## ThGe (100) covered by BaF2 (111)
ML-r2SCAN+rVV10 results
remark: this method failed a lab check
work of separation: 0.75 J/m²

## MnPt (001) covered by Ti5Al2C3 (0001)
ML-r2SCAN+rVV10 results
remark: this method failed a lab check
work of separation: 5.15 J/m²

## P63mc MgTe(10-10) on R-3m KErTe2(0001)
ML-r2SCAN+rVV10 results
remark: this method failed a lab check
work of separation: 0.16 J/m²

## LiF (100) covered by cubic ZnS (110)
ML-r2SCAN+rVV10 results
remark: this method failed a lab check
work of separation: 0.22 J/m²

## Bi12SiO20 (110) covered by AgYTe2 (100)
ML-r2SCAN+rVV10 results
remark: this method failed a lab check
work of separation: 0.68 J/m²

## Im-3m Ir3Ge7(110) on Pnma GdAlO3(110)
ML-r2SCAN+rVV10 results
remark: this method failed a lab check
work of separation: 1.28 J/m²

## InTaO4 (010) covered by YH2 (111)
ML-r2SCAN+rVV10 results
remark: this method failed a lab check
work of separation: 1.79 J/m²

## IrO2 (110) covered by Zr (10-10)
ML-r2SCAN+rVV10 results
remark: this method failed a lab check
work of separation: 6.57 J/m²

## ScB12 (110) covered by Na2Te (110)
ML-r2SCAN+rVV10 results
remark: this method failed a lab check
work of separation: 1.07 J/m²

## SrZrN2 (10-14) covered by Ag (110)
ML-r2SCAN+rVV10 results
remark: this method failed a lab check
work of separation: 1.18 J/m²

## Pt2Si (101) covered by TbAsO4 (100)
ML-r2SCAN+rVV10 results
remark: this method failed a lab check
work of separation: 0.77 J/m²

## FeSi (100) covered by Ga2AsP (001) [zincblende (100)]
ML-r2SCAN+rVV10 results
remark: this method failed a lab check
work of separation: 2.34 J/m²